Surrogate-model predictions for known or invented materials.

Y3MnGaS7 (P6_3), (10-10)-oriented surface by ML-r²SCAN+rVV10 -> ionization energy 5.34 eV
zinc silicon nitride (Pna2_1), (1 1 0)-oriented surface by ML-r²SCAN+rVV10 -> ionization energy 5.29 eV
hafnium(IV) oxide (P4_2/mnm), (1 1 0)-oriented surface by ML-DFT (r2SCAN) -> ionization energy 7.54 eV
Cu2Si4O9 (P2_1/c), (1 1 0)-oriented surface by ML-r²SCAN+U -> ionization energy 5.72 eV
Li4ZnTeO6 (P312), (11-22) surface by ML-DFT (r2SCAN) -> ionization energy 5.63 eV
Sr7CdAl12O24Se2 (R3m), (10-17)-oriented surface by ML-DFT (r2SCAN) -> ionization energy 4.26 eV
In4SeS5 (Imma), (0 1 0)-oriented surface by ML-DFT (r2SCAN) -> ionization energy 6.26 eV
CoMn(PO4)2 (P2_1/c), (1 0 0)-oriented surface by ML-r²SCAN+U+rVV10 -> ionization energy 8.26 eV
Li3Hg4NbS8 (P-4), (1 1 0)-oriented surface by ML-DFT (r2SCAN) -> ionization energy 6.05 eV
LiYH4 (Pban), (0 0 1)-oriented surface by ML-DFT (r2SCAN) -> ionization energy 5.29 eV
Ga2Se2S (R-3m), (12-32)-oriented surface by ML-r²SCAN+rVV10 -> ionization energy 6.05 eV
Fe3Mo3O8 (C2/m), (2 0 -1)-oriented surface by ML-r²SCAN+U+rVV10 -> ionization energy 4.31 eV
Y2Sc6C3N12 (R-3c), (11-20)-oriented surface by ML-DFT (r2SCAN) -> ionization energy 4.37 eV
SrCaBN2I (R3m), (11-20) surface by ML-r²SCAN+rVV10 -> ionization energy 4.28 eV
DyTaO4 (P2/c), (010) surface by ML-DFT (r2SCAN) (remark: 4f levels left out) -> ionization energy 7.96 eV
wurtzite-derived Mg2PN3, (1 0 0)-oriented surface by ML-DFT (r2SCAN) -> ionization energy 3.81 eV
Ba3As4 (Fdd2), (0 1 0)-oriented surface by ML-r²SCAN+rVV10 -> ionization energy 3.13 eV
TiCdH6 (R-3), (01-12)-oriented surface by ML-r²SCAN+rVV10 -> ionization energy 5.98 eV
gallium(III) antimonide (P6_3mc), (10-10)-oriented surface by ML-r²SCAN+rVV10 -> ionization energy 4.64 eV
YScS3 (Pnma), (1 2 1)-oriented surface by ML-DFT (r2SCAN) -> ionization energy 6.26 eV
CdHgS2 (I-42d), (102) surface by ML-r²SCAN+rVV10 -> ionization energy 6.02 eV
CaGe2F6 (C2/c), (1 1 1)-oriented surface by ML-DFT (r2SCAN) -> ionization energy 6.66 eV
Ag2Se2O7 (P-1), (010) surface by ML-DFT (r2SCAN) -> ionization energy 7.21 eV
MgZn2Te3 (Cmc2_1), (1 0 0)-oriented surface by ML-DFT (r2SCAN) -> ionization energy 5.83 eV
indium trifluoride (P-3c1), (0001)-oriented surface by ML-DFT (r2SCAN) -> ionization energy 10.06 eV
MgMnGa2O6 (P21/c), (001) surface by ML-DFT (r2SCAN) -> ionization energy 6.38 eV
Ti7Sn3O20 (Cmmm), (0 1 0)-oriented surface by ML-DFT (r2SCAN) -> ionization energy 7.60 eV
KLaI4 (P2/c), (001) surface by ML-DFT (r2SCAN) -> ionization energy 6.70 eV
BaLi2SiO4 (I222), (0 1 0)-oriented surface by ML-r²SCAN+rVV10 -> ionization energy 5.39 eV
KCa4(BO3)3 (Ama2), (1 2 2)-oriented surface by ML-DFT (r2SCAN) -> ionization energy 4.81 eV
Sr2ScO3Br (P4/nmm), (0 0 1)-oriented surface by ML-r²SCAN+rVV10 -> ionization energy 6.87 eV
AlGe2PO8 (Immm), (0 1 0)-oriented surface by ML-DFT (r2SCAN) -> ionization energy 8.10 eV